Surrogate-model predictions

At the ML-HSE06 level, Se occupying one O site immediately neighbouring substitutional Ge on the In site in bixbyite In2O3 shows an energy released by the reaction Ge_In(+1) + Se_O(+4) → Ge_In–Se_O(+5) of -0.68 eV. At the ML-HSE06 level, the As_C-Cl_C pair in diamond shows a stabilization energy of the pair in As_C(+1) + Cl_C(0) → As_C–Cl_C(+1) of 1.01 eV.